Machine-learning estimates, not calculations

Crystal  Method  Remark  Work of separation [J/m²]
Nb3Si2(100) with a VP(10-10) overlayer  ML-estimated r²SCAN+rVV10  -  3.2
KH(100) with a Nb2GaC(0001) overlayer  ML-estimated r²SCAN+rVV10  this method failed a lab check: work of separation  0.8